Mn2Nb3InCo6 in Fm-3m, no. 225 by ML-DFT-r2SCAN -> fractional change in magnetic moment per fractional change in volume 0.8
Ra3Fe3NbZr2O14 in P321, no. 150 by ML-r²SCAN+U -> fractional change in magnetic moment per fractional change in volume 0.1
Rh3Cu in P4/mmm, no. 123 by ML-DFT-r2SCAN -> fractional change in magnetic moment per fractional change in volume 7.5
Cr3Co2Ag3 in P-62m, no. 189 by ML-DFT-r2SCAN -> fractional change in magnetic moment per fractional change in volume 0.8
BaCa3La2Cu6Pt9 in R3m, no. 160 by ML-DFT-r2SCAN -> fractional change in magnetic moment per fractional change in volume 1.6
CoZrF6 in R-3m by ML-r²SCAN+U -> fractional change in magnetic moment per fractional change in volume 0.0
MgCr5P2 in Immm by ML-DFT-r2SCAN -> fractional change in magnetic moment per fractional change in volume 1.7
Mn4In2GaMo in P31m, no. 157 by ML-DFT-r2SCAN -> fractional change in magnetic moment per fractional change in volume 0.8
TbMnCo2Pt2Al2 in P-4m2, no. 115 by ML-DFT-r2SCAN (remark: 4f moments left out) -> fractional change in magnetic moment per fractional change in volume 0.6
Mg7Ni5O12 in P3m1, no. 156 by ML-r²SCAN+U -> fractional change in magnetic moment per fractional change in volume 0.0